compound; method; remark; electron Schottky barrier [eV]
silicon(100)/pentatungsten trisilicide interface, with Pt segregated at the interface; ML-r2SCAN with HSE06 band edges; this method failed a lab check; 0.71